Estimates, from a fitted model

# ML-estimated Young's modulus [GPa]; ML-estimated thermal conductivity [W/mK]
C3ReTiW: 530 26.9
LiO8P3: 63 2.77
BPt2Ta4V3: 311 14.2
C2Zr: 277 33.1
Ni0.72V0.28: 253 36.5
V0.85Ta0.15C0.88: 438 22.0
Ti0.17Ta0.79V0.04C0.94N0.06 (#225): 503 21.8
La0.99Nd0.01B6: 295 103